Approximate values from a learned model for materials that may not exist

Compound	Symmetry	Theory	Result
rhombohedral Ag₃S₃TeV	R3m	ML-DFT-HSE06	electronic permittivity 5.57
KNaPr2Se4	I4/mmm	ML-DFT-HSE06	electronic permittivity 5.48
hexagonal Co₄I₆O	P6₃mc	ML-r2SCAN+rVV10 and HSE06	electronic permittivity 4.96
monoclinic Cd₃Cs₂Pr₂S₈Zn	C2/m	ML-DFT-r2SCAN	electronic permittivity by r2SCAN 4.84